Machine-learning estimates, not calculations

With estimated r2SCAN+rVV10, we obtain for P63/mmc BaAgP(10-10) on C2/m MgV2O6(001) a W_sep of 0.8 J/m². With estimated r2SCAN+rVV10, we obtain for I4/mmm MoSi2(101) on Pm-3m SrMg(100) a W_sep of 2.5 J/m². Calculations on the YSi (111) (Cmcm)/LaAlO3 (110) (Pm-3m) interface with estimated r2SCAN+rVV10 (remark: this method failed a lab check: work of separation) yield a W_sep of 1.5 J/m². Calculations on the TiAl3 (001) (I4/mmm)/Na (100) (Im-3m) interface with estimated r2SCAN+rVV10 yield a W_sep of 1 J/m². With estimated r2SCAN+rVV10, we obtain for the BaNbO3 (100) (Pm-3m)/KTaO3 (100) (Pm-3m) interface (remark: this method failed a lab check: work of separation) a W_sep of 1.4 J/m². Calculations on Pnnm Pd2B(110) on P42/mnm MgH2(100) with estimated r2SCAN+rVV10 (remark: this method failed a lab check: work of separation) yield a W_sep of 1.4 J/m². With estimated r2SCAN+rVV10, we obtain for P63/mmc NbSe2(0001) on R-3m RbTmO2(0001) (remark: this method failed a lab check: work of separation) a W_sep of 0.5 J/m². Calculations on Pd(111) on Mo-ended Mo3Si(110) (A15 structure) with estimated r2SCAN+rVV10 (remark: this method has passed no lab check, and failed one on pairs that react) yield a W_sep of 4.6 J/m². Calculations on the PdHg (101) (P4/mmm)/Ta2Ni (211) (I4/mcm) interface with estimated r2SCAN+rVV10 yield a W_sep of 3.4 J/m². Calculations on the Mo3Al2C (100) (P4132)/AuSn4 (010) (Ccce) interface with estimated r2SCAN+rVV10 yield a W_sep of 2.3 J/m².